Surrogate-model predictions

| crystal | theory | remark | result |
|---|---|---|---|
| Pb(001) on Al2O3(0001) (corundum structure) | ML-estimated r2SCAN+rVV10 | this method failed a lab check: a work of adhesion's change between two substrates | interface separation energy 0.55 J/m2 |
| Fd-3m LaPt2(110) on F-43m VFeSb(110) | ML-estimated r2SCAN+rVV10 | this method failed a lab check: work of separation | work of separation per unit area 2.81 J/m2 |